A fitted model's guesses for known or invented materials (not first-principles results)

Formula & Space group & Theory & Volume per atom [Å³ per atom] \\
\hline
Ge$_5$Pt$_2$O$_{12}$ & C2/m & ML-r2SCAN meta-GGA & 11.4 \\
CaSnCuAs2 & Amm2 & ML-r2SCAN meta-GGA & 22.4 \\
Re$_3$NbSc$_2$Se$_{12}$ & Pmma & ML-r2SCAN+rVV10 & 22.5 \\
SnPtMg$_2$Sr & I4mm & ML-r2SCAN meta-GGA & 24.8 \\
Au$_3$Bi$_2$CaSr$_3$ & C2/m & ML-r2SCAN meta-GGA & 29.7 \\
YCo2ZnGe2 & P-3m1 & ML-r2SCAN meta-GGA & 15.5 \\
BiGa$_6$Mg$_{12}$ & R-3 & ML-r2SCAN meta-GGA & 21.1 \\
Bi$_3$Sc$_8$Sb$_5$ & P-4 & ML-r2SCAN+rVV10 & 25.7 \\
Cu$_2$Se$_7$ & R32 & ML-r2SCAN+rVV10 & 23.5 \\
ZrScLaBaO$_6$ & R3 & ML-r2SCAN meta-GGA & 14.0 \\
GaPbAs & Ima2 & ML-r2SCAN meta-GGA & 25.3 \\
Ni$_3$TaP$_3$ & Pnma & ML-r2SCAN+rVV10 & 12.6 \\
Ba6Ac2Al4O15 & P2/c & ML-r2SCAN meta-GGA & 16.6 \\
LiRhS$_2$O$_8$ & C2/m & ML-HSE06 hybrid DFT & 11.5 \\
Ti$_4$Se$_3$S & P-6m2 & ML-GGA-PBEsol & 15.9 \\
Ba$_3$Ge$_2$H$_2$O$_6$ & R-3m & ML-r2SCAN+rVV10 & 16.0 \\